Estimates, from a fitted model

Columns: ML-estimated refractive index; ML-estimated rigidity modulus [GPa]; ML-estimated thermal conductivity [W/(m K)]
Ag1 O2 Pr1 (R-3m, No. 166): 2.13 26.8 4.5
C2 Mg1 N2: 1.42 10.5 5.8
Gd2Ru2S7: 3.65 50 2.8
SrTeSe3: 3.15 16.1 0.71
Al2 Ba3 Ge3 O12: 1.74 47.5 2.9
Be1 Ga1 Ge1 H1 O5: 1.75 66 6.0
Ga1 Na1 O8 Rh4: 2.65 56 6.5
Br3 Sc1 (Pna21, No. 33): 1.97 10.1 1.6